These calculated values have been blurred a little, so none is exact

| crystal | space group | case | functional | remark | result |
|---|---|---|---|---|---|
| Si-I | - | Se_{Si}–In_{Si} complex | approximate HSE06 hybrid DFT | - | complex binding energy (neutral defects, energy released on pairing) 2.25 eV |
| monoclinic HfO2 | - | Y_{Hf}–N_{O} complex | approximate HSE06 hybrid DFT | the host may rearrange around N_O–Y_Hf(+2) | E_CBM - E(3+/2+) 4.4 eV |
| cubic MgO | Fm-3m | Vac_{Mg}–Na_{Mg} complex | approximate HSE06 hybrid DFT | - | complex binding energy (Na_{Mg}^0 + Vac_{Mg}^1+ -> (Na_{Mg}-Vac_{Mg})^1+, energy released on pairing) 0.63 eV |
| β-Si3N4 | P63/m | Si_{N}–Hf_{Si} complex | approximate HSE06 hybrid DFT | Hf_Si–Si_N(+4) may not be converged | complex binding energy (Hf_{Si}^0 + Si_{N}^2+ + 2 h⁺ -> (Hf_{Si}-Si_{N})^4+, energy released on pairing) 3.57 eV |